# Approximate values from a learned model for materials that may not exist

We ran ML-r²SCAN+rVV10 and r²SCAN on CdBeTe2 [P-4m2, no. 115] and found that its I_IR of the strongest band is 660 km/mol.
When AgCuIrF6 [P-31c] is calculated with ML-r²SCAN+U and HSE06, the I_IR of the strongest band is 700 km/mol.
We ran ML-r²SCAN+rVV10 and r²SCAN on U2O3Br4 [I4_1/amd, no. 141] and found that its I_IR of the strongest band is 4814 km/mol.
When SbCl2 [P-3m1, no. 164] is calculated with ML-r²SCAN+rVV10 and r²SCAN, the I_IR of the strongest band is 494 km/mol.